Surrogate-model predictions for materials that may not exist (not simulated directly).

ML-HSE06 run on monoclinic double perovskite Sr₂InNbO₆, Cr-on-Nb substitution (remark: further charges may be stable) finished: acceptor level (0/1-) above E_v = 1.54 eV